{"compound": "BaCaSi", "space_group": "Pnma", "system": "interstitial H", "method": "an ML model of the study of a defect (r²SCAN, against HSE06's band edges)", "remark": "further charges may be stable", "ΔHf of the defect at EF = E_VBM + Eg/2 in its most favorable growth limit [eV]": 0.41}